Machine-learning estimates for materials that may not exist (not simulated directly).

ML-r2SCAN+rVV10 predicts that amorphous 53.8Y2O3·38.5HfO2·7.7SrO (remark: a learned potential made the glass) has a Young modulus of 116 GPa.

ML-r2SCAN+rVV10 predicts that amorphous Ge50Te38Se12 (remark: a learned potential made the glass) has a Young modulus of 30.0 GPa.

ML-r2SCAN+rVV10 gives amorphous As11P5Se84 (remark: a learned potential made the glass) a Young modulus of 12.6 GPa.

ML-r2SCAN+rVV10 predicts that amorphous La0.56Hf0.23Lu0.17Si0.04O1.272N0.242 (remark: a learned potential made the glass) has a Young modulus of 93 GPa.

ML-r2SCAN+rVV10 gives amorphous Si28C65N7 (at.%, mass density 2.732 g cm⁻³) (remark: a learned potential made the glass) a Young modulus of 268 GPa.

ML-r2SCAN+rVV10 gives amorphous 39.7Ga2O3·25.6In2O3·23.1MgO·11.6SiO2 (remark: a learned potential made the glass) a Young modulus of 109 GPa.

ML-r2SCAN meta-GGA predicts that amorphous Fe69Ta21Ni10 (remark: a learned potential made the glass; the modulus is about 15% above a fully relaxed glass's) has a Young modulus of 151 GPa.

ML-r2SCAN+rVV10 gives amorphous Ni50Ti27Hf14Pb9 oxide (remark: a learned potential made the glass) a Young modulus of 105 GPa.

ML-r2SCAN+rVV10 predicts that amorphous In16Sb6Te78 (remark: a learned potential made the glass) has a Young modulus of 21.6 GPa.

ML-r2SCAN+rVV10 gives amorphous 72.6TiO2·10.1Nb2O5·8.9Bi2O3·8.3GeO2 (remark: a learned potential made the glass) a Young modulus of 96 GPa.

ML-r2SCAN+rVV10 gives amorphous Si52Se33Zn15 oxide (remark: a learned potential made the glass) a Young modulus of 49.3 GPa.

ML-r2SCAN+rVV10 gives amorphous Sn7Ge54Te36Se3 (remark: a learned potential made the glass) a Young modulus of 38.5 GPa.